Machine-learning estimates, not calculations

We ran ML-r²SCAN+rVV10 on rhombohedral CuAlO2(01-12) on top of perovskite SrBiO3(010) and found that its work of separation is 1.6 J/m².
When P63/mmc Mo2GaC(10-10) on F-43m BN(110) is calculated with ML-r²SCAN+rVV10 (remark: this method failed a lab check: work of separation), the work of separation is 1.13 J/m².
When body-centered tetragonal In(101) on top of orthorhombic P2O5(100) is calculated with ML-r²SCAN+rVV10 (remark: this method failed a lab check: work of separation), the work of separation is 0.22 J/m².
We ran ML-r²SCAN+rVV10 on tetragonal NbTe4(110) on top of body-centered tetragonal In(001) and found that its work of separation is 0.66 J/m².
We ran ML-r²SCAN+rVV10 on cubic LuPd(110) on top of orthorhombic antiperovskite Ca3AsN(100) (remark: this method failed a lab check: work of separation) and found that its work of separation is 1.3 J/m².
When P-3m1 SrMg2Sb2(0001) on Fm-3m Li2O(111) is calculated with ML-r²SCAN+rVV10, the work of separation is 0.6 J/m².
We ran ML-r²SCAN+rVV10 on rhombohedral NaScO2(0001) on top of cubic ScN(100) and found that its work of separation is 0.54 J/m².
We ran ML-r²SCAN+rVV10 on cubic LaRh2(100) on top of orthorhombic Co2Si(001) and found that its work of separation is 3.42 J/m².